Values estimated by a neural network for known or invented materials

Cmce P(010) on P21 HfZrO4(001) [ferroelectric hafnia (100)]
functional: ML-r2SCAN+rVV10
remark: this method failed a lab check
work of separation: 0.38 J/m²

MoGe₂ (I4/mmm), one germanium and one molybdenum atom with their lattice sites swapped, charge: 0
functional: ML-DFT-r2SCAN
energy to exchange two nearby atoms: 4.73 eV

PdAl₃ (Cmcm)
functional: ML-DFT-r2SCAN
predicted band gap: 0.00 eV

Pnna SnWO4(010) on P4mm PbTiO3(100)
functional: ML-r2SCAN+rVV10
remark: this method failed a lab check
work of separation: 0.78 J/m²

SrZr₀.₂₅Hf₀.₇₅O₃/bismuth indate on a (001) La₀.₅Bi₀.₅In₀.₅Lu₀.₅O₃ substrate
functional: an ML model of a dielectric-dependent hybrid with spin–orbit coupling
remark: this method failed a lab check
electron barrier from the first layer into the second: -1.70 eV

CeMgB4 (Cmmm)
functional: ML-DFT-r2SCAN
phonon-limited resistivity at 300 K: 26.6 μΩ cm

ZnInGaAsPS(010) surface (Cm)
functional: ML-r2SCAN+rVV10
surface energy: 0.73 J/m²

CsBiO₂ (C2/c)
functional: ML-DFT-r2SCAN
electronic permittivity: 3.64

La₆Si₄PdPt(101) surface (P1)
functional: ML-DFT-r2SCAN
work function: 2.70 eV

KNaCu4Sn2S6 (R3)
functional: ML-DFT-r2SCAN
hole mass: 1.26 m_e

CaPtGa (P2₁3)
functional: ML-DFT-r2SCAN
bulk modulus: 75 GPa

orthorhombic calcium chloride (010) covered by hexagonal cadmium sulfide (0001)A
functional: ML-r2SCAN+rVV10
remark: this method failed a lab check
work of separation: 0.58 J/m²

melt-quenched amorphous In₂O₃-SnO₂-SiO₂-Ta₂O₅ (36.6 mol% SnO₂, 10.7 mol% SiO₂ and 3.8 mol% Ta₂O₅, balance In₂O₃)
functional: ML-r2SCAN+rVV10
remark: a learned potential made the glass
density: 6.61 g/cm³

CdS₀.₅₆₂₅Se₀.₄₃₇₅/In₀.₁₈₇₅Ga₀.₈₁₂₅As on a (110) InP substrate
functional: ML-HSE06 with spin–orbit coupling
remark: this method failed a lab check
electron barrier from the first layer into the second: -0.04 eV

In0.25Al0.75N/Al0.4375Ga0.5625N on GaN(0001)
functional: ML-HSE06 with spin–orbit coupling
remark: this method failed a lab check
hole barrier from the first layer into the second: 0.11 eV

AgBiS₂ (P6̄m2), at 300 K
functional: ML-DFT-r2SCAN
isotopically pure lattice thermal conductivity: 0.86 W/(m K)

Cr₃RuMo₂(101̄0) surface (P6₃/mmc)
functional: ML-DFT-r2SCAN
adsorption energy of H by r2SCAN: -0.93 eV

CaBi₂O₄ (C2/c), substitutional fluorine impurity at the oxygen site (F_O), in the growth that favours it most
functional: ML-r2SCAN with HSE06 band edges
remark: further charges may be stable
formation energy with Fermi level in mid gap: -0.13 eV

interface between molybdenum(110) and ditungsten carbide (101)
functional: ML-r2SCAN+rVV10
remark: this method failed a lab check
work of separation: 4.89 J/m²

melt-quenched amorphous Si₀.₆₆Al₀.₂₂Ta₀.₀₇Ti₀.₀₅OxNy (N/(N+O) = 0.23)
functional: ML-DFT-HSE06
remark: a learned potential made the glass
predicted gap with tail states: 3.58 eV

PbHfO₄ (P2₁2₁2), at 300 K
functional: ML-DFT-r2SCAN
isotopically pure lattice thermal conductivity: 7.8 W/(m K)

Pm-3m RuAl(110) on P63/mmc WSe2(0001)
functional: ML-r2SCAN+rVV10
remark: this method failed a lab check
work of separation: 1.04 J/m²

amorphous Zr51Ta49 oxide
functional: ML-r2SCAN+rVV10
remark: a learned potential made the glass
Young's modulus: 115 GPa

In₄Se₃S₃ (I4₁md), neutral missing sulfur atom (v_S), S-rich
functional: ML-r2SCAN+rVV10
formation energy: 1.96 eV